These calculated values have been blurred a little, so none is exact

According to approximate HSE06, a H–Nb defect pair (H_{i}–Nb_{W}) in 2H-tungsten(IV) selenide has a pairing energy for n-type limit, E_F = E_c (isolated defects minus complex) of 0.32 eV.

According to approximate HSE06, a Ga–Ga defect pair (Ga_{Mg}–Ga_{Mg}) in magnesium monoxide (space group Fm-3m) has an ε(2+/0) − E_v of 5.38 eV.

At the approximate HSE06 level, a Li–Lu defect pair (Li_{i}–Lu_{Hf}) in monoclinic hafnium dioxide (space group P21/c) shows a pairing energy for Lu_{Hf}^- + Li_{i}^+ → (Lu_{Hf}-Li_{i})^0 (isolated defects minus complex) of 0.21 eV.

According to approximate HSE06, the Sn–vacancy pair (v_{Si}–Sn_{Si}) in elemental silicon-I has an ε(+/0) − E_v of 0.34 eV.

According to approximate r²SCAN, Sb diffusing interstitially in gallia (space group C2/m) (β-phase, triply positive) has a migration energy (E_m) parallel to [0 1 0] of 1.14 eV.

According to approximate HSE06, Al on Si's site next to Al on Si's site in β-Si3N4 (space group P63/m) has a pairing energy for Al_{Si}^- + Al_{Si}^- → (Al_{Si}-Al_{Si})^2- (isolated defects minus complex) of -0.79 eV.

At the approximate HSE06 level, a vacancy–Hf defect pair (v_{O}–Hf_{Al}) in theta-aluminium oxide shows a pairing energy for Hf_{Al}^0 + v_{O}^0 → (Hf_{Al}-v_{O})^0 (isolated defects minus complex) of 1.45 eV.

According to approximate HSE06, a Mg–C defect pair (Mg_{B}–C_{N}) in c-boron nitride has an ε(-/2-) − E_v of 3.95 eV.